Properties predicted by machine learning for known or invented materials (not first-principles results).

According to ML-r²SCAN, PdZnTa intermetallic (space group I4mm, no. 107) has an interband ε2 (2 eV) of 19.